Output of a DFT surrogate for known or invented materials (not first-principles results)

[an ML model of the study of adsorption in HSE06+D4 (starting from r2SCAN's structures)] CoZrF6 in R-3m, (11-20) surface: adsorption energy of CO by HSE06+D4 = -0.6 eV
[ML-DFT-r2SCAN] Nb12In3Ga in Pmmm: plasma frequency = 3.2 eV